Approximate values from a learned model for materials that may not exist

Within ML-r2SCAN, BiNbReO6 [R3] is found to have a hole eff. mass of 2.5 mₑ. Within ML-r²SCAN with HSE06 band edges, W on Zn's site in Ba2ZnWO6 [I4/m] (in the growth that favours it most) (remark: further charges may be stable) is found to have a formation energy for E_F in the middle of the band gap of -2.3 eV.